Source of all values: a machine-learned model estimating the named method's output, not calculations or measurements. Some random noise has been added.

What does estimated DFT-HSE06 give for the total binding energy (fully separated minus clustered, neutral charge states throughout) of a vacant site bordered by three S and one C in substitutional positions in diamond-cubic germanium (Fd-3m, no. 227)? 6.72 eV.
For the dopant segregation energy (best interface site relative to the semiconductor interior, negative if the interface is preferred) of one P atom in place of a host Ge atom at the interface between PtSi (MnP type) and Ge(111) (remark: an idealized interface), estimated DFT-r2SCAN yields -0.8 eV.
The estimated DFT-r2SCAN result for the relaxed work of separation (impurity left on the energetically preferred surface) of the Co(0001)/YOF(0001) interface after the addition of F at 13.4 atoms per nm² (remark: not checked against measurements) is 0.16 J/m^2.
Estimated incremental binding energy (separate cluster and interstitial minus the combined complex, all neutral) for the defect in Si-I made by adding one Zn atom in an interstitial position to a complex of one vacancy and three Te on adjoining lattice sites (estimated DFT-HSE06): 2.4 eV.
For reference, the estimated DFT-r2SCAN segregation energy per dopant atom for the Cr interstitial at the interface of ZrMo₂ (relaxed from COD 1522745) on Si(110) (remark: an idealized interface) is about -3.00 eV.
With estimated DFT-HSE06, the stepwise interstitial binding energy for vanadium at an interstitial site attached to a cluster of four Bi substituted next to a vacancy in diamond-cubic Ge (Fd-3m) (remark: all defects neutral) is 0.9 eV.
